ML estimates (not simulated directly)

ML-r²SCAN gives Mg2AsH (I-42d, #122) a predicted band gap Eg of 2.21 eV. ML-r²SCAN gives a (121)-oriented NaPt3Ge2 surface (Imma, #74) a vacuum work function of 4.44 eV. ML-r²SCAN gives a dilute Sn solute in Hf (P63/mmc) a solution energy relative to the elemental solute of -0.83 eV. ML-r2SCAN+rVV10 with HSE06 band edges predicts that the Ar(110) [Fm-3m]/Si(100) [Fd-3m] interface has a VBO (film − the substrate) of -5.93 eV. ML-r2SCAN+U predicts that Y2MgMnO6 (P21/c, #14) has a hole effective mass mh* of 4.0 m₀. ML-r²SCAN predicts that CaPd2O3 (P21) (remark: without LO-TO splitting) has a maximum zone-center phonon frequency (no LO-TO splitting) of 596 1/cm. an ML model of a dielectric-dependent hybrid + SOC gives BiGa0.75Lu0.25O3/SrSnO3 on CaZrO3(001) (remark: this method failed a lab check) a CBO (second layer − the first layer) of -0.49 eV. ML-r²SCAN predicts that La2Ta2SeCl2O9 (P-1) has a hole effective mass mh* of 4.6 m₀.